Surrogate-model predictions

{"formula": "monoclinic Ir₄Si₅(101̄)/cubic Nb(110) interface", "xc": "ML-estimated r2SCAN+rVV10", "work of separation per unit area [J/m2]": 4.24}
{"formula": "trigonal Ti₆O(0001)/trigonal Ti₂O(0001) interface", "xc": "ML-estimated r2SCAN+rVV10", "work of separation per unit area [J/m2]": 4.8}
{"formula": "hexagonal Tm(0001)/cubic HoRh(111) interface", "xc": "ML-estimated r2SCAN+rVV10", "work of separation per unit area [J/m2]": 3.25}
{"formula": "I4/mmm Ba2ZnN2(001) on Fm-3m AgBr(110)", "xc": "ML-estimated r2SCAN+rVV10", "work of separation per unit area [J/m2]": 0.84}
{"formula": "P2/c InNbO4(11-1) on I-42m Ag2BaGeS4(001)", "xc": "ML-estimated r2SCAN+rVV10", "work of separation per unit area [J/m2]": 0.75}
{"formula": "hexagonal Be(101̄1)/cubic NiAl(111) interface", "xc": "ML-estimated r2SCAN+rVV10", "work of separation per unit area [J/m2]": 3.71}
{"formula": "cubic Mo₃Si(110)/rhombohedral PtTe(0001) interface", "xc": "ML-estimated r2SCAN+rVV10", "work of separation per unit area [J/m2]": 2.45}
{"formula": "tetragonal Nb₄N₅(100)/tetragonal AuI(001) interface", "xc": "ML-estimated r2SCAN+rVV10", "remark": "this method failed a lab check: work of separation", "work of separation per unit area [J/m2]": 0.94}
{"formula": "monoclinic Ni₃Sn₄(100)/hexagonal Be(0001) interface", "xc": "ML-estimated r2SCAN+rVV10", "work of separation per unit area [J/m2]": 2.66}
{"formula": "orthorhombic LaRh(001)/cubic Ti₃AlC(111) interface", "xc": "ML-estimated r2SCAN+rVV10", "work of separation per unit area [J/m2]": 2.93}
{"formula": "cubic TmAu(100)/cubic YRh₂(110) interface", "xc": "ML-estimated r2SCAN+rVV10", "work of separation per unit area [J/m2]": 3.61}
{"formula": "cubic YbPd(111)/cubic Li₂S(111) interface", "xc": "ML-estimated r2SCAN+rVV10", "remark": "this method failed a lab check: work of separation", "work of separation per unit area [J/m2]": 0.84}
{"formula": "hexagonal AuSn(101̄1)/tetragonal LaOF(100) interface", "xc": "ML-estimated r2SCAN+rVV10", "remark": "this method failed a lab check: work of separation", "work of separation per unit area [J/m2]": 0.81}
{"formula": "Ce(001) on SrHfO3(001) (orthorhombic perovskite structure)", "xc": "ML-estimated r2SCAN+rVV10", "remark": "this method failed a lab check: a work of adhesion's change between two substrates", "interface separation energy [J/m2]": 1.8}
{"formula": "orthorhombic Ag₃Sn(001)/orthorhombic NiSb₂(010) interface", "xc": "ML-estimated r2SCAN+rVV10", "work of separation per unit area [J/m2]": 1.22}
{"formula": "cubic ErSb(100)/cubic LaRu₂(100) interface", "xc": "ML-estimated r2SCAN+rVV10", "work of separation per unit area [J/m2]": 2.13}
{"formula": "cubic C(100)/cubic CaO(100) interface", "xc": "ML-estimated r2SCAN+rVV10", "work of separation per unit area [J/m2]": 0.77}
{"formula": "tetragonal AgInTe₂(110)/monoclinic As₂Te₃(001) interface", "xc": "ML-estimated r2SCAN+rVV10", "work of separation per unit area [J/m2]": 0.33}
{"formula": "cubic ZrRu(100)/orthorhombic ScGe₂(010) interface", "xc": "ML-estimated r2SCAN+rVV10", "work of separation per unit area [J/m2]": 4.23}
{"formula": "Cmc21 WP2(111) on Fm-3m Co(100)", "xc": "ML-estimated r2SCAN+rVV10", "work of separation per unit area [J/m2]": 3.35}
{"formula": "rhombohedral Ti₂O₃(112̄0)/cubic MgS(100) interface", "xc": "ML-estimated r2SCAN+rVV10", "remark": "this method failed a lab check: work of separation", "work of separation per unit area [J/m2]": 0.67}
{"formula": "hexagonal Ti₃Al(101̄0)/cubic Cu(100) interface", "xc": "ML-estimated r2SCAN+rVV10", "work of separation per unit area [J/m2]": 3.5}
{"formula": "Al(111) on Sr-ended SrZrO3(010) (orthorhombic perovskite structure)", "xc": "ML-estimated r2SCAN+rVV10", "remark": "this method failed a lab check: a work of adhesion's change between two substrates", "interface separation energy [J/m2]": 1.11}
{"formula": "tetragonal WB(001)/orthorhombic K₂Se₃(110) interface", "xc": "ML-estimated r2SCAN+rVV10", "remark": "this method failed a lab check: work of separation", "work of separation per unit area [J/m2]": 0.97}
{"formula": "monoclinic Pd₇Se₂(100)/cubic CaF₂(110) interface", "xc": "ML-estimated r2SCAN+rVV10", "remark": "this method failed a lab check: work of separation", "work of separation per unit area [J/m2]": 0.45}
{"formula": "I-42d CdSnP2(110) on P-4m2 AlGaAs2(112) [zincblende (110)]", "xc": "ML-estimated r2SCAN+rVV10", "work of separation per unit area [J/m2]": 1.75}
{"formula": "hexagonal Nb₃Se₄(101̄0)/orthorhombic ScAlN₂(110) [wurtzite (10-10)] interface", "xc": "ML-estimated r2SCAN+rVV10", "remark": "this method failed a lab check: work of separation", "work of separation per unit area [J/m2]": 1.81}
{"formula": "tetragonal ZrO₂(100)/orthorhombic Na₂PtO₂(001) interface", "xc": "ML-estimated r2SCAN+rVV10", "work of separation per unit area [J/m2]": 1.17}
{"formula": "cubic Co₂MnSi(110)/cubic NaI(110) interface", "xc": "ML-estimated r2SCAN+rVV10", "remark": "this method failed a lab check: work of separation", "work of separation per unit area [J/m2]": 0.57}
{"formula": "cubic LaRu₂(110)/tetragonal NbGa₃(001) interface", "xc": "ML-estimated r2SCAN+rVV10", "work of separation per unit area [J/m2]": 3.39}
{"formula": "cubic HoRh(110)/cubic RuAl(110) interface", "xc": "ML-estimated r2SCAN+rVV10", "work of separation per unit area [J/m2]": 3.56}
{"formula": "orthorhombic Si₂N₂O(110)/rhombohedral Cr₂O₃(011̄2) interface", "xc": "ML-estimated r2SCAN+rVV10", "work of separation per unit area [J/m2]": 2.99}